According to ML-r2SCAN+rVV10, a-Zn$_{26.8}$Sc$_{18.6}$O$_{54.6}$ (remark: a learned potential made the glass) has a density of 4.78 g/cm³. At the ML-DFT (r2SCAN) level, CoNiAlTa metallic glass (atomic ratio Co:Ni:Al:Ta = 48:28:18:6) (remark: a learned potential made the glass) shows a density of 8.59 g/cm³. At the ML-DFT (r2SCAN) level, WCoB metallic glass (atomic ratio W:Co:B = 67:14:19) (remark: a learned potential made the glass) shows a density of 16.39 g/cm³. At the ML-r2SCAN+rVV10 level, amorphous B66Ca18Si16 oxynitride with 32% N (remark: a learned potential made the glass) shows a density of 2.34 g/cm³. At the ML-r2SCAN+rVV10 level, a-Zn$_{23}$Sn$_{12.3}$Si$_{5.7}$O$_{59}$ (remark: a learned potential made the glass) shows a density of 5.50 g/cm³. According to ML-r2SCAN+rVV10, a-In$_{28.1}$Sn$_{7.3}$Ga$_{3.1}$O$_{61.5}$ (remark: a learned potential made the glass) has a density of 6.73 g/cm³. At the ML-DFT (r2SCAN) level, amorphous W49B28Cu23 (remark: a learned potential made the glass) shows a density of 14.58 g/cm³. According to ML-r2SCAN+rVV10, amorphous Zr83Sc17 oxide (remark: a learned potential made the glass) has a density of 5.28 g/cm³. According to ML-r2SCAN+rVV10, a-In$_{12.4}$Ge$_{11.7}$Hf$_{8.1}$Sn$_{3.2}$O$_{64.6}$ (remark: a learned potential made the glass) has a density of 6.63 g/cm³. At the ML-r2SCAN+rVV10 level, a-La$_{19.5}$Ta$_{14.7}$O$_{65.9}$ (remark: a learned potential made the glass) shows a density of 7.13 g/cm³. According to ML-r2SCAN+rVV10, a-Te$_{23.9}$Na$_{18.8}$O$_{57.3}$ (remark: a learned potential made the glass) has a density of 4.66 g/cm³. According to ML-r2SCAN+rVV10, a-W$_{27.2}$Hf$_{1.1}$O$_{47.3}$N$_{24.4}$ (remark: a learned potential made the glass) has a density of 7.35 g/cm³.